Estimates, from a fitted model

For each compound: ML-estimated volume per atom [Å³]; ML-estimated Debye temperature [K]; ML-estimated energy of formation [eV/atom]
YSrNaSi₂O₇ 13.63 493 -3.32
Rb6Ni2O5 22.5 189 -1.33
TbNi4Au (F-43m) 14.15 325 -0.38
Tm0.6Yb1.4SeO2 16.50 299 -3.20
Ba₂H₁₀Mg₃ 12.87 400 -0.44
CuAlZn₂S₄ 19.08 360 -1.05
SrOHBr 19.29 220 -2.24
MnCaF₄ 13.61 421 -3.58